Calculated results with some random noise added

Crystal, Space group, System, Theory, Remark, Result
InP, F-43m, "Al migration by the vacancy mechanism, zinc-blende, on In's site, paired with a vacancy of In, charge -3", approximate r2SCAN, -, migration barrier in all three dimensions 2.03 eV
lanthanum oxide (La₂O₃), "P3̄m1, No. 164", "vacancy-mediated nitrogen diffusion on the oxygen sublattice, hexagonal, charge state +1", approximate r2SCAN, -, energy barrier for migration within the (0 0 1) plane 0.55 eV
gallium phosphide (GaP), -, "potassium hopping between interstitial positions, charge state +1", approximate HSE06, -, migration barrier in all three dimensions 1.16 eV
silicon carbide (SiC), "P6₃mc, No. 186", "vacancy-mediated phosphorus diffusion on the silicon sublattice, 4H, charge state +1", approximate r2SCAN, "The program warned of excitonic_instability at the lowest form or on the highest hop, so an electronic state may not be the lowest; At the highest saddle the closed shell isn't the lowest electronic state; If the spin changes on the way, to 2 unpaired electrons, the barrier in r2SCAN could be as low as 5.53 eV; If the spin changes on the way, to 2 unpaired electrons, the barrier in HSE06 could be as low as 6.24 eV", energy barrier for migration within the (0 0 1) plane 6.28 eV
In2O3, Ia-3, "H migration by the interstitial mechanism, bixbyite, charge +1", approximate r2SCAN, -, migration barrier in all three dimensions 0.68 eV
boron arsenide (BAs), "F4̄3m, No. 216", "bromine hopping between interstitial positions, zinc-blende, charge state +1", approximate HSE06, -, migration barrier in all three dimensions 1.13 eV
beryllium oxide (BeO), "P6₃mc, No. 186", "vacancy-mediated carbon diffusion on the oxygen sublattice, wurtzite, charge state -2", approximate r2SCAN, At the highest saddle the closed shell isn't the lowest electronic state, energy barrier for migration within the (0 0 1) plane 6.04 eV
zirconia (ZrO₂), "P2₁/c, No. 14", "vacancy-mediated chlorine diffusion on the oxygen sublattice, monoclinic, charge state +1", approximate r2SCAN, At the highest saddle the closed shell isn't the lowest electronic state, energy barrier for migration within the (1 0 0) plane 2.67 eV
Sc2O3, Ia-3, "Be migration by the interstitial mechanism, bixbyite, charge +2", approximate r2SCAN, -, migration barrier in all three dimensions 1.67 eV
Al2O3, C2/m, "F migration by the vacancy mechanism, θ-phase, on O's site, paired with a vacancy of O, charge +1", approximate HSE06, At the highest saddle the closed shell isn't the lowest electronic state, migration energy barrier along the [0 1 0] direction 4.01 eV
boron nitride (BN), "P6₃/mmc, No. 194", "carbon hopping between interstitial positions, hexagonal, charge state -2", approximate r2SCAN, -, energy barrier for migration within the (0 0 1) plane 0.64 eV
gallium arsenide (GaAs), -, "antimony hopping between interstitial positions, charge state +1", approximate r2SCAN, -, migration barrier in all three dimensions 0.9 eV
SiO2, P3221, "B migration by the interstitial mechanism, α-quartz, charge +3", approximate HSE06, -, migration energy barrier along the [0 0 1] direction 0.52 eV
YAG (Y₃Al₅O₁₂), "Ia3̄d, No. 230", "phosphorus hopping between interstitial positions, garnet, charge state +5", approximate HSE06, -, migration barrier in all three dimensions 2.73 eV
ZnS, F-43m, "Ag migration by the interstitial mechanism, zinc-blende, charge +1", approximate r2SCAN, -, migration barrier in all three dimensions 0.22 eV
gallium antimonide (GaSb), -, "fluorine hopping between interstitial positions, charge state -1", approximate r2SCAN, -, migration barrier in all three dimensions 0.22 eV
germanium dioxide (GeO₂), "P3₁21, No. 152", "bromine hopping between interstitial positions, α-quartz, charge state +1", approximate HSE06, -, migration energy barrier along the [0 0 1] direction 1.17 eV
silicon (Si), -, "zinc hopping between interstitial positions, charge state 0", approximate HSE06, -, migration barrier in all three dimensions 1.32 eV
titanium dioxide (TiO₂), "P4₂/mnm, No. 136", "manganese hopping between interstitial positions, rutile, charge state +3, unpaired electrons: 4", approximate r2SCAN, -, migration energy barrier along the [0 0 1] direction 0.67 eV